ML estimates for real and hypothetical materials.

In0.1875Al0.8125Sb/Al0.8125Ga0.1875As0.1875Sb0.8125 on InAs(001) / ML-HSE06 with spin–orbit coupling (remark: this method failed a lab check) / CBO (Al<sub>0.8125</sub>Ga<sub>0.1875</sub>As<sub>0.1875</sub>Sb<sub>0.8125</sub> − In<sub>0.1875</sub>Al<sub>0.8125</sub>Sb) -0.02 eV
interface of Al<sub>0.25</sub>Ga<sub>0.75</sub>As<sub>0.1875</sub>Sb<sub>0.8125</sub> with GaSb on a (001) ZnTe substrate / ML-HSE06 with spin–orbit coupling (remark: this method failed a lab check) / CBO (GaSb − Al<sub>0.25</sub>Ga<sub>0.75</sub>As<sub>0.1875</sub>Sb<sub>0.8125</sub>) 0.02 eV